Estimates, from a fitted model

Columns: ML-estimated total thermal conductivity [W/(m K)]; ML-estimated Debye temperature [K]; ML-estimated highest phonon frequency [cm⁻¹]
Ca1.004Mg0.982Fe0.011Mn0.003Si1.9Ti0.1O6 = 5.2 660 1054
CdSi0.9Ge0.1P2 = 10 358 495
Ge0.78Sn0.22Bi4Te7 (P-3m1, No. 164) = 0.8 153 148
Cu3NbS3.18Se0.82 = 3.0 284 430
Sb0.1P0.9 = 5.5 301 482
Rb7Fe3F16 = 1.8 266 536
Al0.67Ga0.33N = 30 800 776
Ga5La3O12 = 4.6 452 769
SmSbW2O = 8 244 462
PdNb2Se6 (C2/m, No. 12) = 5.4 203 303
SiTeI = 1.8 134 554
CaH4SeO6 (C2/c, No. 15) = 1.4 355 2474
HgCs3Cl5 = 0.44 102 260
Ca3.63Y0.37Bi3 = 0.9 188 201
NH4H2VO4 = 1.6 379 3105
LiPSe2 = 2.0 230 435
LaSr4Sb12 = 2.8 195 174
TmAl1.92N0.08 = 14 386 390
Mo2GaYK2O10 = 1.6 330 954
GaInTe3 = 0.9 174 231
SiSeO = 5.0 254 1021
CuCrTe2 = 1.4 173 248
EuB13 = 24 927 1180
Zr0.4Ti0.6CoSb = 13 399 273